1. KGaCl4 [I-4]: ML-r2SCAN+rVV10 shear elastic modulus 5.4 GPa
2. Mg7ScZn16Co24 [Pm-3m]: ML-DFT (PBEsol) shear elastic modulus 68 GPa
3. tetragonal Cu8 Fe7 [P4/mmm, No. 123]: ML-r2SCAN meta-GGA shear elastic modulus 59 GPa
4. monoclinic C1 N1 Ni1 Np1 [P2/c, No. 13]: ML-r2SCAN+rVV10 shear elastic modulus 79 GPa